Neural-network predictions for real and hypothetical materials (not simulated directly):

compound & space group & system & functional & remark & result \\
\hline
Sr4Cu3Zr(P2O7)4 & P1 & - & ML-r2SCAN+U & - & elastic shear modulus 33.7 GPa \\
barium aluminum oxide (Ba3Al2O6) & R-3c & - & ML-DFT-HSE06 & - & estimated band-gap energy 5.14 eV \\
yttrium monosilicide & Cmcm & V_Si migration, path: the easiest & ML-r2SCAN on a learned potential's paths & - & migration barrier Em 0.87 eV \\
HfTiZn2In2Pt2 & P4/mmm & - & ML-DFT-r2SCAN & - & bulk resistivity at room temperature 31.2 μΩ-cm \\
melt-quenched amorphous Al–As–Te–Se (13 at.% Al, 37 at.% As, 35 at.% Te and 15 at.% Se) & - & - & ML-r2SCAN+rVV10 & a learned potential made the glass & modulus of elasticity in tension 22.7 GPa \\
K4Cd2I4BrCl3 & P-42m & - & ML-r2SCAN+rVV10 & - & hole eff. mass 2.04 m₀ \\
CsY(SeO3)Cl2 & P21 & - & ML-DFT-r2SCAN & without LO-TO splitting & ω_max(Γ) 819 cm-1 \\
ScRuNOF6 & Aea2 & fluorine vacancy (VF) & ML-DFT-HSE06 & further charges may be stable & (+/0) charge transition level above the VBM 2.10 eV \\